These calculated values have been blurred a little, so none is exact.

Property: CBM of MoTeSe relative to MoSeTe; system: a vertical MoTeSe/MoSeTe heterostructure of monolayers; approximate r2SCAN+rVV10 with HSE06 band edges value: about -0.8 eV.
Note that the approximate r2SCAN+rVV10 with HSE06 band edges CBM of PtSSe relative to WSeS for a vertical PtSSe/WSeS heterostructure of monolayers is 0.39 eV.
Approximate r2SCAN+rVV10 with HSE06 band edges puts the CBM of BN relative to MoS2 for BN on MoS2 at about 3.14 eV.
We report the approximate r2SCAN+rVV10 with HSE06 band edges CBM of PbFI relative to WSe2 for a vertical PbFI/WSe2 heterostructure of monolayers as -0.62 eV.
